a-InSiOx (In:Si = 96:4)
functional: ML-r²SCAN+rVV10
remark: a learned potential made the glass
modulus of elasticity in tension: 107 GPa

amorphous SiO2/HfO2 with an oxide layer of 75% Th and 25% Ti
functional: ML-r2SCAN meta-GGA
remark: a learned potential made the glass; this method failed a lab check; the HfO2 is largely crystalline
Vt shift: -0.299 V